Machine-learning estimates, not calculations

ML-HSE06 run on monoclinic HfO2 in P21/c, complex of one F atom in an interstitial position and P occupying one O site at nearest-neighbour separation finished: binding energy (positive if they attract) (P_O(+1) + F_i(-1) → P_O–F_i(0)) = 1.77 eV
ML-estimated HSE06 run on 2H-WSe2 in P63/mmc, first-neighbour pair formed by a single Br atom replacing Se and Cd at a site normally held by W finished: energy released by the reaction Br_Se(+1) + Cd_W(0) → Br_Se–Cd_W(+1) = 0.55 eV
ML-predicted HSE06 run on 4H-SiC in P63mc, complex of In at a C site and substitutional Pt on the Si sublattice finished: stabilization energy of the pair in In_C(+2) + Pt_Si(0) → In_C–Pt_Si(+2) = 1.67 eV
surrogate HSE06 run on zinc-blende GaP in F-43m, substitutional O on the P site immediately neighbouring Mg at a site normally held by Ga finished: energy gain upon Mg_Ga(-1) + O_P(0) → Mg_Ga–O_P(-1) = 0.93 eV
ML-HSE06 run on zircon, ZrSiO4, F on O's site next to Hf on Zr's site finished: binding energy (positive if they attract) (F_O(-1) + Hf_Zr(0) → F_O–Hf_Zr(-1)) = 0.22 eV
surrogate HSE06 run on wurtzite GaN in P63mc, H interstitial next to substitutional Be on the Ga site finished: defect-pair binding energy for Be_Ga(-1) + H_i(+1) → Be_Ga–H_i(0) = 1.64 eV
ML-HSE06 run on diamond cubic Si in Fd-3m, single Fe interstitial immediately neighbouring a single Mn interstitial finished: complex binding energy with E_F at mid-gap = 0.46 eV
estimated HSE06 run on B1 MgO, nearest-neighbor pair of Na at a Mg site and a Cu atom occupying a Mg site finished: defect-pair binding energy for Cu_Mg(-1) + Na_Mg(-1) → Cu_Mg–Na_Mg(-2) = -0.35 eV
estimated HSE06 run on zinc-blende CdTe, Cl_Te substitutional defect in the first coordination shell of the S-on-Te substitution finished: neutral-state association energy = 0.1 eV
ML-HSE06 run on ZnTe in F-43m, Mo on the Zn sublattice directly beside the C interstitial finished: pair binding energy (Mo_Zn(0) + C_i(-2) → Mo_Zn–C_i(-2)) = 0.64 eV
ML-HSE06 run on zinc-blende GaAs, N-on-As substitution paired with an interstitial Na atom at nearest-neighbour distance finished: binding energy for E_F pinned at the conduction band's bottom = 0.13 eV
estimated HSE06 run on β-Ga2O3, C on O's site next to Re on Ga's site finished: binding energy of the +4 complex = -0.6 eV
ML-HSE06 run on diamond-cubic Ge in Fd-3m, Na_i defect and a single Se atom replacing Ge on neighbouring sites finished: binding energy (positive if they attract) (between neutral defects) = 0.22 eV
ML-estimated HSE06 run on Hf0.5Zr0.5O2 in hafnia's polar orthorhombic form, with Hf and Zr in alternate (001) planes, complex of a Ge_Zr substitution and Si on the Hf site finished: binding energy associated with Ge_Zr(+1) + Si_Hf(+1) → Ge_Zr–Si_Hf(+2) = 0.36 eV
estimated HSE06 run on wurtzite AlN, complex of As at a N site and substitutional C on the N sublattice finished: energy released by the reaction As_N(0) + C_N(0) → As_N–C_N(0) = 0.74 eV
estimated HSE06 run on hafnon, HfSiO4, Mg occupying one Si site directly beside the Na_i defect finished: binding energy of the neutral pair = 6.3 eV
surrogate HSE06 run on In0.5Ga0.5As, with In and Ga in alternate (001) planes (the real alloy is mostly random), O interstitial beside Ti substituting for Ga finished: binding energy (positive if they attract) (Ti_Ga(+1) + O_i(0) → Ti_Ga–O_i(+1)) = 0.32 eV
surrogate HSE06 run on α-quartz SiO2, Ca at a Si site paired with a Li_Si substitution finished: charge-neutral pair binding energy = 4.09 eV
estimated HSE06 run on Cu2O in Pn-3m, Hf-on-Cu substitution next to a single F interstitial finished: energy lowering upon pairing, Hf_Cu(+1) + F_i(-1) → Hf_Cu–F_i(0) = 1.11 eV
ML-estimated HSE06 run on orthorhombic Si2N2O, La atom occupying a Si site paired with an extra, interstitial Na atom finished: binding energy (positive if they attract) (Fermi level at the conduction band's bottom) = 0.12 eV
estimated HSE06 run on β-Si3N4, nearest-neighbor pair of Zr on the Si site and Mg replacing a Si atom finished: binding energy for E_F pinned at the conduction band's bottom = -1.87 eV
ML-estimated HSE06 hybrid DFT run on romarchite (SnO), complex formed by the vanadium interstitial and the copper interstitial finished: complex binding energy (Cuᵢ• + vanadiumᵢ• → (Cuᵢ–vanadiumᵢ)••, positive means attraction) = 0.18 eV
ML-predicted HSE06 run on bixbyite In2O3 in Ia-3, Al on In's site next to interstitial C finished: Fermi-level-dependent binding energy at mid-gap = 1.12 eV
estimated HSE06 run on rutile TiO2 in P42/mnm, Na on Ti's site next to S on O's site finished: binding energy of the pair in charge state +1 = 1.32 eV